Output of a DFT surrogate (not simulated directly)

With ML-r2SCAN+rVV10, we obtain for B₆C₂I₁₀O [P2₁, No. 4] a ΔEf of -0.2 eV per atom.
Calculations on BaIr₂Sb₂ [I4₁32, No. 214] with ML-DFT-r2SCAN yield a ΔEf of -0.6 eV per atom.
With ML-DFT-r2SCAN, we obtain for Cu₃Ir [Pm-3m, No. 221] a ΔEf of 0.1 eV per atom.
With ML-DFT-r2SCAN, we obtain for GdYV₂Pt₆F₆ [P4mm, No. 99] a ΔEf of -2.2 eV per atom.
Calculations on HfMg₄ScZn₉Sn [F-43m, No. 216] with ML-DFT-r2SCAN yield a ΔEf of -0.2 eV per atom.
With ML-DFT-r2SCAN, we obtain for Mg₂Zn₆Ga₃Cu₄Pd₅ [Cmc2₁, No. 36] a ΔEf of -0.4 eV per atom.
With ML-DFT-r2SCAN, we obtain for LiAl₆Ge₂ [P-62m, No. 189] a ΔEf of 0.0 eV per atom.
With ML-DFT-r2SCAN, we obtain for CuFe₅N₄ [P4/mmm, No. 123] a ΔEf of 0.0 eV per atom.
With ML-DFT-r2SCAN, we obtain for La₄Ge₈Ru₇RhAu₆ [R-3m, No. 166] a ΔEf of -0.6 eV per atom.
With ML-DFT-r2SCAN, we obtain for Ca₅Au [Pnma, No. 62] a ΔEf of -0.3 eV per atom.
Calculations on Mg₄NiPt [I422, No. 97] with ML-DFT-r2SCAN yield a ΔEf of -0.4 eV per atom.
Calculations on Ca₂CrN₂ [I-4m2, No. 119] with ML-DFT-r2SCAN yield a ΔEf of -0.9 eV per atom.
Calculations on CaLa2Ni3Au6 [R-3m] with ML-DFT-r2SCAN yield a ΔEf of -0.5 eV per atom.
With ML-r2SCAN+rVV10, we obtain for Be27TeS26 [F-43m] a ΔEf of -1.2 eV per atom.
Calculations on HfInGe₃Pt₈ [P2₁/m, No. 11] with ML-DFT-r2SCAN yield a ΔEf of -0.6 eV per atom.
Calculations on ordered BaTe₀.₅Se₀.₂₅S₀.₂₅ [P2/m, No. 10] with ML-r2SCAN+rVV10 yield a ΔEf of -2.2 eV per atom.
With ML-DFT-r2SCAN, we obtain for CaSi₂B₂Se₈ [Pnma, No. 62] a ΔEf of -0.6 eV per atom.
Calculations on F₂H₁₀Br₂N₄OS₂ [P2/c, No. 13] with ML-r2SCAN+rVV10 yield a ΔEf of -0.7 eV per atom.
With ML-HSE06+D3, we obtain for GeP₄S₇ [P-3m1, No. 164] a ΔEf of 0.0 eV per atom.
Calculations on Sr3Mn3Ga13Cu3 [P4/mmm] with ML-DFT-r2SCAN yield a ΔEf of -0.3 eV per atom.
With ML-DFT-r2SCAN, we obtain for Sc₆Ta₃Ga₃Si₃Ni₄ [P4/mmm, No. 123] a ΔEf of -0.7 eV per atom.
With ML-DFT-r2SCAN, we obtain for CaCuAuGa₂ [I-4m2, No. 119] a ΔEf of -0.5 eV per atom.
With ML-DFT-r2SCAN, we obtain for Mg₅Ir₃ [Cmmm, No. 65] a ΔEf of -0.3 eV per atom.
With ML-DFT-r2SCAN, we obtain for NaSc(SiO₄)₂·H₂O [P2₁/c, No. 14] a ΔEf of -2.4 eV per atom.